Values estimated by a neural network (not calculations):

PdAl (space group P213), Al and Pd on each other's sites, charge: 0 by ML-DFT (r2SCAN) => antisite pair formation energy (nearby sites) 2.52 eV
Ba8MgIn2 (space group C2/m), Ba and In on each other's sites, charge: 0 by ML-DFT (r2SCAN) => antisite pair formation energy (nearby sites) 1.07 eV
DyPr4Sm3 (space group Pmn21), paired Dy-on-Sm and Sm-on-Dy antisites, charge: 0 by ML-DFT (r2SCAN) => antisite pair formation energy (nearby sites) -0.10 eV
Mg2ZnSiS4 (space group I-42m), Mg and Zn on each other's sites, charge: 0 by ML-r²SCAN+rVV10 => antisite pair formation energy (nearby sites) -0.34 eV
MgGaO(PO4) (space group C2/c), Ga and Mg on each other's sites, charge: 0 by ML-DFT (r2SCAN) => antisite pair formation energy (nearby sites) 1.07 eV
Nb3C3Sb (space group Pmmm), Sb and C on each other's sites, charge: 0 by ML-DFT (r2SCAN) => antisite pair formation energy (nearby sites) 4.94 eV
ordered In0.4Al0.6 (space group Fdd2), paired Al-on-In and In-on-Al antisites, charge: 0 by ML-DFT (r2SCAN) => antisite pair formation energy (nearby sites) 0.11 eV
GaN5Si3 (space group P-6), paired Ga-on-N and N-on-Ga antisites, charge: 0 by ML-DFT (r2SCAN) => antisite pair formation energy (nearby sites) 8.35 eV
CoCuNi2Sn2O10 (space group R3m), Sn and Co on each other's sites, charge: 0 by ML-r²SCAN+U => antisite pair formation energy (nearby sites) 0.02 eV
As3Si4 (space group R-3m), paired As-on-Si and Si-on-As antisites, charge: 0 by ML-r²SCAN+rVV10 => antisite pair formation energy (nearby sites) 0.56 eV
Ac3AlO6 (space group Cmc21), paired Al-on-Ac and Ac-on-Al antisites, charge: 0 by ML-DFT (r2SCAN) => antisite pair formation energy (nearby sites) 3.98 eV
RbMnCl2F (space group P4/mmm), Cl and Rb on each other's sites, charge: 0 by ML-r²SCAN+U => antisite pair formation energy (nearby sites) 4.32 eV
AuCa2Hf4Si3 (space group P-4m2), paired Si-on-Hf and Hf-on-Si antisites, charge: 0 by ML-DFT (r2SCAN) => antisite pair formation energy (nearby sites) 2.30 eV
NiPd (space group P4/mmm), paired Pd-on-Ni and Ni-on-Pd antisites, charge: 0 by ML-DFT (r2SCAN) => antisite pair formation energy (nearby sites) 0.12 eV
KSr3GaSb4 (space group Cmce), Ga and Sr on each other's sites, charge: 0 by ML-r²SCAN+rVV10 => antisite pair formation energy (nearby sites) 2.58 eV
CuNi14Si (space group Amm2), paired Cu-on-Si and Si-on-Cu antisites, charge: 0 by ML-DFT (r2SCAN) => antisite pair formation energy (nearby sites) -0.24 eV